tetragonal MgCN2 (I-42d), at a temperature of 300 K
functional: ML-DFT (r2SCAN)
lattice thermal conductivity κ_pure of isotopically pure material: 12.2 W/mK

orthorhombic Cs15HfZr3Fe2Au16 (Cmmm)
functional: ML-DFT (r2SCAN)
predicted band gap E_g: 0.00 eV

crystalline Ta3Hf deposited on a-ZrO2, with 4.5 interfacial O atoms per nm²
functional: ML-DFT (r2SCAN)
remark: a learned potential made the glass
W_sep (unrelaxed): 3.38 J/m^2

orthorhombic YAuRu2O6 (Cmcm)
functional: ML-DFT (r2SCAN)
plasma energy: 1.42 eV

BaSrYSb2O7 (P1), (02-3) surface
functional: ML-DFT (r2SCAN)
surface energy γ: 0.55 J/m^2

cubic Ti3AuC (Pm-3m)
functional: ML-DFT (r2SCAN)
resistivity ρ at 300 K: 27.8 μΩ-cm

a-Al2O3-TeO2-HfO2 (31.6 mol% Al2O3 and 7.9 mol% HfO2, balance TeO2)
functional: ML-r²SCAN+rVV10
remark: a learned potential made the glass
dens.: 4.84 g cm⁻³

monoclinic Cd2SSe (C2/c)
functional: ML-r²SCAN+rVV10
E_f: -0.68 eV per atom

In0.6875Al0.3125As0.75Sb0.25/AlAs1−xSbx (x = 0.9375) heterojunction, strained to GaSb (001)
functional: ML-HSE06 with spin–orbit coupling
remark: this method failed a lab check
conduction-band offset (AlAs0.0625Sb0.9375 minus In0.6875Al0.3125As0.75Sb0.25): 0.95 eV

PbTe3 (P21/m)
functional: ML-DD-r²SCANH with spin-orbit coupling
predicted band gap E_g: 0.37 eV

triclinic Mn2CrTi2O8 (210) (P1)
functional: ML-r²SCAN+U
ionization energy: 5.57 eV

triclinic C28H30O2S2 (1-12) (P-1)
functional: ML-DFT (r2SCAN)
surface energy γ: 0.05 J/m^2